Estimated by a model fitted to DFT

compound & system & theory & pair binding energy (energy cost of separating the pair) for Fermi energy at mid-gap [eV] \\
\hline
zinc-blende Si$_{0.5}$Ge$_{0.5}$ & complex of a C interstitial and a S-on-Ge substitution (C$_{i}$–S$_{Ge}$), ordered arrangement of the alloy atoms & estimated HSE06 hybrid DFT & 2.07 \\